{"compound": "K₂AgSi₃Sb", "space_group": "P2₁3, #198", "method": "ML-r2SCAN", "predicted band gap [eV]": 1.4}
{"compound": "MnFe₂GaO₆", "space_group": "P-1, #2", "method": "ML-r2SCAN+U", "predicted band gap [eV]": 1.2}